Approximate values: calculated results with some random noise added.

Turning to a Zn-on-Sn substitution complexed with a Sb-on-Sn substitution (ZnSn–SbSn) in tetragonal rutile SnO2, the approximate HSE06 binding energy (positive if they attract) (Sb_Sn(+1) + Zn_Sn(-1) → Sb_Sn–Zn_Sn(0)) amounts to 0.6 eV.
With approximate r2SCAN, the migration barrier (along [0 0 1]) for Ta hopping between interstitial positions in zircon-type HfSiO4 (q=+5) is 1.01 eV.
For a Ta-on-Mo substitution complexed with a Se-on-S substitution (TaMo–SeS) in 2H-MoS2, we find the approximate HSE06 binding energy (positive if they attract) (between neutral defects) to be -0.09 eV.
The entry for P substituting for Si in plane 5 (site 1, 4 Si neighbors) at the a-Ti0.50Si0.50/Si interface, sample 17 records the approximate r²SCAN (VASP, unrelaxed, k points: 6) segregation energy from the bulk as -0.69 eV.
For the hole barrier for a ZrNi2Si2/InP(100) Schottky junction (remark: this method failed its lab check), the approximate r²SCAN with HSE06 band edges value is about 1.1 eV.
For the transition level below conduction band (+5/+3) of a N-on-O substitution complexed with a Ca-on-Y substitution (NO–CaY) in cubic Y2O3 (remark: the host may rearrange around Ca_Y–N_O(+5); Ca_Y–N_O(+5) may not be converged), approximate HSE06 yields 5.6 eV.
With the approximate r²SCAN+rVV10 functional, the unrelaxed work of separation for single-layer PtTe2 contacted by Td-MoTe2 works out to about 0.15 J/m².
Approximate r2SCAN predicts the shift of the band offsets (Si0.5Ge0.5 less Si) for the Si0.5Ge0.5/Si(001) heterojunction with O incorporated interstitially at the interface (1.69×10¹⁴ atoms/cm²) (remark: the alloy is an ordered stand-in) to be about 0.04 eV.
For Sb migration by the interstitial mechanism in Si2N2O (Cmc21, orthorhombic, charge -1), the migration barrier (along [0 0 1]) at the approximate HSE06 level of theory is 1.12 eV.
With approximate r²SCAN (VASP, relaxed, spin orbit: False), the segregation energy from the bulk for In substituting for Si in plane 4 (site 4, 4 Si neighbors) at the a-Mo0.33Si0.67/Si interface, sample 4 is -0.5 eV.
In the case of a Ta3Au/ZnO(10-10) Schottky junction (remark: this method failed its lab check), the electron barrier from approximate r²SCAN with HSE06 band edges is about -0.55 eV.
Using approximate HSE06, we find that the binding energy (positive if they attract) (Fermi level at the host's own trapped hole's level) for a Si-on-La substitution complexed with an Al-on-La substitution (SiLa–AlLa) in A-La2O3 is about -0.1 eV.
Method: approximate r²SCAN+rVV10 with HSE06 band edges; property: electron barrier; structure: Pd(111) bonded to SrO(110); value: about 2.26 eV.
The approximate r2SCAN functional places the migration barrier (in all three dimensions) for Ag hopping between interstitial positions in fluorite-type CaF2 (q=+1) (remark: r2SCAN's barrier changed by -0.33 eV from the smaller supercell to the larger, so it may not be converged in the cell's size) at about 2.22 eV.
